Surrogate-model predictions

P63/mmc Mg(10-10) on I41/a AgTcO4(101) by ML-predicted r2SCAN+rVV10 (remark: this method failed a lab check: work of separation) => work of separation 2.84 J/m²